At the ML-r2SCAN with hybrid band edges level, the a-La<sub>0.8</sub>Nd<sub>0.2</sub>O<sub>1.5</sub>/GaN insulator-semiconductor interface (remark: a learned potential made the glass; this method failed a lab check; 4f levels left out) shows an electron barrier of 1.62 eV.
At the ML-r2SCAN meta-GGA level, tetragonal Mo<sub>2</sub>GaSi<sub>3</sub> (molybdenum gallium silicide) (space group P4mm, tetragonal) shows a plasma frequency of 3.34 eV.
At the ML-r2SCAN meta-GGA level, a (101)-oriented tetragonal Be<sub>7</sub>Cd<sub>8</sub>ScGe<sub>16</sub>Bi<sub>32</sub> surface (space group I-4, tetragonal) shows a surface energy of 0.42 J/m2.
According to ML-r2SCAN with HSE06 band edges, a Vac<sub>Zr</sub> center in rhombohedral Bi<sub>2</sub>MnZrO<sub>6</sub> (bismuth manganese zirconium oxide) (space group R3, rhombohedral) (in the growth that favours it most) (remark: further charges may be stable) has a formation energy with Fermi level in mid gap of -0.36 eV.
According to ML-HSE06 hybrid DFT, Zn on In's site in InAlP2 (space group I-42d) (remark: further charges may be stable) has a transition level above valence band (0/-1) of 0.06 eV.
At the ML-r2SCAN meta-GGA level, trigonal Ba<sub>2</sub>CaAl<sub>4</sub>Sn<sub>2</sub>Ge<sub>3</sub> (space group P3m1, trigonal) shows a phonon-limited resistivity at 300 K of 53 μΩ cm.
At the ML-RPBE level, a (10-10)-oriented trigonal ZnSiS<sub>3</sub> surface (space group P-31m, trigonal) shows an adsorption energy of H by RPBE of 0.82 eV.
At the ML-HSE06 hybrid DFT level, MgPt2Sn2 (space group Pmmn) shows an estimated band gap of 0.00 eV.
According to ML-r2SCAN meta-GGA, the (111) facet of cubic FeIrSn<sub>2</sub> intermetallic (space group Fm-3m, cubic) has a work function of 4.39 eV.
At the ML-r2SCAN meta-GGA level, a Vac<sub>O</sub><sup>×</sup> center in monoclinic NiTeO<sub>4</sub> (space group P2/c, monoclinic) (O-rich) shows a defect formation energy of 2.20 eV.
At the ML-r2SCAN meta-GGA level, W on GaP(001) shows an interface energy of 1.75 J/m².
According to ML-r2SCAN+U, orthorhombic RbNiO<sub>2</sub> (rubidium nickel oxide) (space group Cmce, orthorhombic) has an energy of formation of -1.23 eV/atom.